Approximate values: calculated results with some random noise added.

For the interface of Si on Si0.75Ge0.25(001) (remark: the alloy is an ordered stand-in), the approximate r2SCAN VBO (Si relative to Si0.75Ge0.25) is about -0.17 eV.
Method: approximate HSE06 + SOC; property: segregation energy E_seg from the bulk; structure: As for Si in plane 1 (site 2, with 2 Mo and 3 Si as neighbours) at a contact of amorphous Mo0.33Si0.67 on Si, sample 1; value: about -0.7 eV.
The approximate r2SCAN with HSE06 band edges result for the Schottky barrier Φ_n of TiB2 on 4H-SiC(0001) (remark: this method failed its lab check) is 0.9 eV.
Entry for a defect pair of a missing Al atom and Ca substituting for Al (v_Al–Ca_Al) in AlN (remark: the host may rearrange around Ca_Al–v_Al(0); the host may rearrange around Ca_Al–v_Al(-1); Ca_Al–v_Al can rearrange into a lower defect): approximate PBE0 ε(0/-) − E_v = 2.5 eV.
The table lists the approximate r2SCAN relative energy of the most stable configuration found at 3.61 Å separation (q = +1, closest pair set to zero) for La on Zr's site next to a vacancy of O in monoclinic ZrO2 (P21/c) as 0.9 eV.
The predicted VBO (film relative to the substrate) for the Zn3Mo2O9(10-2) (P2_1/m)/Sr3GeO(010) (Pnma) heterojunction, using approximate r2SCAN+rVV10 with HSE06 band edges, is -3.91 eV.
This section concerns W migration by the interstitial mechanism in ZrSiO4 (I41/amd, zircon-type, charge +6), whose migration barrier height along [0 0 1] in approximate r2SCAN is about 1.36 eV.
We report the approximate r2SCAN E(dopant in In0.25Ga0.75N) − E(dopant in GaN) for P incorporated on the N sublattice at the In0.25Ga0.75N-on-GaN(0001) interface (2.85×10¹⁴ per cm²) as about -0.3 eV.
Modelling C on P's site next to a vacancy of In in zinc-blende InP (F-43m) (remark: C_P–v_In(+3) can rearrange into a lower defect; C_P–v_In can rearrange into a lower defect) with approximate HSE06, one finds that the metastable E_c − ε(3+/2+) is about 1.08 eV.
Turning to N in place of Ge at the interface of GaAs on Ge(110) (1.46×10¹⁴ per cm²), the approximate HSE06 site energy w.r.t. the main interface site (substitutional, 1st Ge atomic layer) amounts to about -0.06 eV.
Within the approximate r2SCAN+rVV10 with HSE06 band edges approximation, the CBO (top layer relative to the bottom layer) for a GaTe/Bi2Te3 heterobilayer takes the value 1.60 eV.
In the case of interstitial Ta diffusion in β-Ga2O3 (C2/m, #12, triply positive) (remark: In r2SCAN a form with the displaced host atom further from the guest, or the host further rearranged, lies up to 0.5 eV below the lowest compact form), the migration barrier height along [0 0 1] from approximate r2SCAN is 1.27 eV.
With the approximate HSE06 + SOC functional, the CBO (second layer relative to the first layer) for an In0.5625Al0.4375As/In0.25Al0.75As0.75Sb0.25 heterostructure grown on InP(001) works out to about 0.51 eV.
Our approximate r2SCAN+rVV10 estimate of the unrelaxed work of adhesion for the Al(100)/1L-InSe contact is 0.6 J/m2.
Applied to a defect pair of F substituting for O and F substituting for O (F_O–F_O) in C-type Y2O3, approximate PBE0 gives the E_bind for F_O⁻ + F_O⁰ ⇌ (F_O-F_O)⁻ (positive means attraction) as about 0.73 eV.
The entry for a defect pair of P substituting for N and C substituting for Ga (P_N–C_Ga) in GaN (remark: C_Ga–P_N can rearrange into a lower defect) records the approximate HSE06 metastable ε(3+/2+) − E_v as about 0.44 eV.
